Surrogate-model predictions for materials that may not exist (not first-principles results)

ML-r2SCAN+U run on monoclinic Ba2FeO3 in Cm finished: average electron effective mass = 0.95 m_0
ML-r2SCAN+rVV10 with HSE06 band edges run on Im-3m Nb(110) on I23 Bi12GeO20(100), fit 3 (remark: this method failed a lab check) finished: n-type Schottky barrier = 0.79 eV
ML-r2SCAN+rVV10 run on amorphous B32Ta30Si26Hf12 oxide (remark: a learned potential made the glass) finished: E_form = -2.92 eV atom⁻¹
ML-r2SCAN run on Y6Fe2S in P21/c finished: unscreened plasma frequency = 1.20 eV